# Learned estimates of DFT results (not first-principles results)

| Formula | Case | Method | Remark | Result |
|---|---|---|---|---|
| chalcopyrite BeGeP2 | Si_P, at the allowed chemical potentials that minimize its formation energy | ML-r²SCAN with HSE06 band edges | further charges may be stable | formation energy ΔEf with the Fermi level at the center of the bandgap 1.52 eV |
| Ga0.1875In0.8125As/Al0.375In0.625As, (001) orientation, at the in-plane lattice constant of In0.9375Ga0.0625P | - | ML-HSE06+SOC | this method failed a lab check | conduction band offset Ec(In0.625Al0.375As) − Ec(In0.8125Ga0.1875As) 0.49 eV |